Surrogate-model predictions for materials that may not exist (not simulated directly):

AuScSe₂ [P4/mmm] was studied in ML-r²SCAN, where its shear modulus of elasticity equals 24 GPa.

Within ML-r²SCAN, LuYCu₂O₄ [P-3m1] is found to have an effective mass of holes of 4 m₀.

The point defect W_Al in AlWN₃ [C2/c] (growth conditions giving the lowest defect formation energy) was studied in ML-r²SCAN with HSE06 band edges (remark: further charges may be stable), where its defect formation energy at mid-gap equals 0.9 eV.

I4/mmm NbPd3(112) on Im-3m Nb(100), fit 2 was studied in ML-r²SCAN+rVV10 (remark: this method failed a lab check), where its work of separation equals 4.1 J m-2.